Estimates, from a fitted model

# ML-estimated heat conductivity [W/m·K]; ML-estimated maximum zone-centre phonon frequency [meV]; ML-estimated formation enthalpy per atom [eV/atom]; ML-estimated Debye temperature [K]; ML-estimated volume per atom [Å^3]
Ge2Se2Yb 3.8 28 -0.9 220 23
triclinic AsH2O5Y [P-1] 2.6 270 -2.1 450 10.8
Nb0.75Sb0.25Cl5 1.0 56 -1.2 160 28
potassium ytterbium vanadium oxide KYbV2O7 2.3 120 -2.9 350 15.2
cobalt tin telluride CoSnTe 3.3 32 -0.22 310 20
lutetium scandium oxide Lu3Sc5O12 6.2 86 -3.9 520 12.3
Ga2GeSe6Sr 0.70 38 -1.0 220 26
LaAgSi2 19 46 -0.55 370 21
TiSn0.9NiGe0.1 7.4 34 -0.59 420 17.1
Zn1.98Ni0.02SiO4 6.7 120 -2.4 440 12.4
lithium platinum oxide Li2Pt3O4 11 76 -1.1 300 11.2
tetragonal rubidium selenide RbSe [I4/mcm] 0.9 27 -1.1 150 40
Ce6SiO11 2.5 91 -3.8 390 15.2
aluminum gallium nitride Al0.1Ga0.9N 32 91 -0.8 640 11.4
aluminum silver telluride Al3AgTe2 3.6 43 -0.33 230 26
potassium lithium sulfide KLi3S2 4.7 50 -1.5 440 18.9
potassium bismuth chloride K3BiCl6 0.59 32 -1.7 170 30
hexagonal zinc magnesium selenide Zn0.3Mg0.7Se [P6_3mc] 3.9 39 -1.3 260 25
Cs1.94K0.06AgBiBr6 0.35 22 -1.3 140 36
Ti3Ni3P4 [I-43d] 6.0 55 -1.0 540 12.9
cubic rubidium lanthanum titanium oxide RbLaTi2O6 [Pm-3m] 2.7 96 -3.3 500 12.6
gadolinium lead iron oxide Gd2.92Pb0.08Fe5O12 4.2 91 -2.5 490 12.1
titanium niobium selenide Ti0.85Nb0.15Se2 2.6 39 -1.2 230 22
aluminum tantalum telluride AlTaTe4 1.4 39 -0.48 170 29
CrNiSb 15 32 -0.20 330 16.7
rhombohedral Ba6N6ORu2 [R-3] 1.4 110 -1.0 220 21
Ba-Cd-Sn compound BaCdSn 1.5 18 -0.56 200 33
cubic Ca2.88Fe0.09Mn0.03Al2Si2.85Se0.15O12 [Ia-3d] 6.5 120 -3.4 800 10.5
BiCaFPbS3 0.9 41 -1.4 220 23
BaSiHg6Cl8O5 0.48 100 -1.3 160 22
As8Ba3Cd2Mg6Na2 1.6 35 -0.9 270 26
Li3BiLa2O6 [P-1] 1.2 78 -2.6 350 13.4